Output of a DFT surrogate for possibly hypothetical materials.

the strontium calcium molybdenum oxide SrCaMo<sub>2</sub>O<sub>6</sub> in #31 was studied in ML-r2SCAN meta-GGA, where its compression modulus equals 183 GPa. Within ML-r2SCAN meta-GGA, Si<sub>2</sub>N<sub>3</sub>H in #36 is found to have a modulus of rigidity of 99 GPa. Within ML-r2SCAN meta-GGA, the lithium manganese telluride LiMnTe<sub>2</sub> in #60 is found to have a modulus of rigidity of 17 GPa. the interface of Ga<sub>0.125</sub>Al<sub>0.875</sub>Sb with AlAs, pseudomorphic on AlAs<sub>0.5625</sub>P<sub>0.4375</sub>(001) was studied in ML-HSE06+SOC (remark: this method failed a lab check), where its valence band offset (first layer relative to the second layer) equals 1.4 eV.